In2Ba3O5ClF (space group I4mm) by ML-r²SCAN → electron effective mass 0.4 mₑ
NbO2F (space group R-3m) by ML-r²SCAN → electron effective mass 0.7 mₑ
Ag2H33C25S2N11 (space group Aea2) by ML-r²SCAN+rVV10 → electron effective mass 4 mₑ
TcZn2MnCl3O6F3 (space group P-1) by ML-r²SCAN+rVV10 → electron effective mass 6 mₑ
GaInSrO4 (space group Cm) by ML-r²SCAN → electron effective mass 0.3 mₑ
Ag3Ga2TiCaSe7 (space group Ama2) by ML-r²SCAN → electron effective mass 1.6 mₑ
SnGd2Ca2F14 (space group P-1) by ML-r²SCAN → electron effective mass 1.9 mₑ
BiMg3O3Cl3 (space group Pnma) by ML-r²SCAN+rVV10 → electron effective mass 1.9 mₑ
Fe2TlKBr8 (space group P-1) by ML-r²SCAN+U+rVV10 → electron effective mass 27 mₑ
RbNbN2 (space group Fd-3m) by ML-r²SCAN, without spin-orbit coupling, over all directions → electron effective mass 0.4 mₑ
YSeBr (space group Pmmn) by ML-r²SCAN+rVV10 → electron effective mass 1.0 mₑ
NbV4F12 (space group I4/mmm) by ML-r²SCAN+U → electron effective mass 12 mₑ
Cu6Gd3Ce2LaSe4O8 (space group P-1) by ML-r²SCAN → electron effective mass 0.9 mₑ
GaNaRb2I4 (space group P2_1/m) by ML-r²SCAN+rVV10 → electron effective mass 0.8 mₑ
C3H4KN3OS3 (space group C2/c) by ML-r²SCAN+rVV10 → electron effective mass 3 mₑ
YLaRb2Se4 (space group P2/m) by ML-r²SCAN+rVV10 → electron effective mass 0.6 mₑ
C16H19IO3S (space group P-1) by ML-r²SCAN+rVV10 → electron effective mass 7 mₑ
C16H26Cl2N2O16 (space group P-1) by ML-r²SCAN → electron effective mass 9 mₑ
V2Mg2SrO8 (space group I4_1cd) by ML-r²SCAN → electron effective mass 9 mₑ
KRbThNb2O8 (space group P63mc) by ML-r²SCAN → electron effective mass 1.5 mₑ
C2SF6 (space group P2_1/m) by ML-r²SCAN+rVV10 → electron effective mass 4 mₑ
TiAl2SiW2O13 (space group Cm) by ML-r²SCAN → electron effective mass 2.4 mₑ
NaSiBO4 (space group P1) by ML-r²SCAN, without spin-orbit coupling, over all directions → electron effective mass 0.5 mₑ
CuYSe2 (space group Pca2_1), carriers: electrons by ML-HSE06 with spin-orbit coupling where it matters, over all directions → electron effective mass 0.6 mₑ
ordered RaTe0.5S0.5 (space group R-3m) by ML-r²SCAN+rVV10 → electron effective mass 0.4 mₑ
Al4CdP4S (space group I-4) by ML-r²SCAN → electron effective mass 0.4 mₑ
TaURbO6 (space group Imma) by ML-r²SCAN → electron effective mass 27 mₑ
RbSbTeO6 (space group P312) by ML-r²SCAN → electron effective mass 0.5 mₑ
Ni2U3Li3O13 (space group P4/nmm) by ML-r²SCAN+U → electron effective mass 15 mₑ
Ga6GeSeS10 (space group P2_1/c) by ML-r²SCAN+rVV10, without spin-orbit coupling, over all directions → electron effective mass 0.4 mₑ
Mn6VAsO16 (space group P-421c) by ML-r²SCAN+rVV10, without spin-orbit coupling, over all directions → electron effective mass 2.3 mₑ
LaF3 (space group P31m) by ML-r²SCAN → electron effective mass 33 mₑ